Surrogate-model predictions

Fm-3m Co(100) on P-31m BaSb2O6(10-12) was studied in ML-estimated r2SCAN+rVV10 (remark: this method failed a lab check: work of separation), where its work of separation equals 1.68 J m⁻².

Within ML-estimated r2SCAN+rVV10, fluorite-type NiSi2(111)/hexagonal HfB2(0001) is found to have a work of separation of 4.22 J m⁻².

orthorhombic FeAl3Si2(100)/rock-salt ErAs(100) was studied in ML-estimated r2SCAN+rVV10, where its work of separation equals 1.3 J m⁻².

Pnma IrSi(101) on Fm-3m YH2(111) was studied in ML-estimated r2SCAN+rVV10, where its work of separation equals 2.35 J m⁻².

Within ML-estimated r2SCAN+rVV10, P42/mnm TaO2(110) on P21/m Ir4Si5(001) is found to have a work of separation of 1.99 J m⁻².

Pm-3m HoRh(111) on Fd-3m LaPt2(111) was studied in ML-estimated r2SCAN+rVV10, where its work of separation equals 3.14 J m⁻².

cubic CuCl(110)/orthorhombic Rh2O3(001) was studied in ML-estimated r2SCAN+rVV10, where its work of separation equals 1.1 J m⁻².

Within ML-estimated r2SCAN+rVV10, cubic DyH2(110)/D022 NbGa3(112) is found to have a work of separation of 1.94 J m⁻².